Estimated by a model fitted to DFT

ML-predicted HSE06 gives a complex of Fe on the Al site and a vacant O site in α-Al2O3 [R-3c] a binding energy (positive if they attract) (Fe_Al(+1) + v_O(+2) → Fe_Al–v_O(+3)) of -0.53 eV.